# Estimates from a network trained on simulations (not first-principles results)

With ML-r2SCAN, quasi-harmonic to first order, we obtain for LaCoGa (Imma) an average linear CTE at 300 K (r2SCAN) of 16.5 10⁻⁶/K.
Calculations on the AlS bilayer with ML-r2SCAN+rVV10 (remark: this method failed a lab check) yield a separation energy per unit area of 0.225 J/m².
Calculations on LiAuPb2Cl6 (P1) with ML-DFT (r2SCAN) yield an enthalpy of formation of -1.28 eV/atom.
With ML-DFT (r2SCAN), we obtain for amorphous Ga59Ti17In17Te7 oxide (remark: a learned potential made the glass) a static k value of 14.5.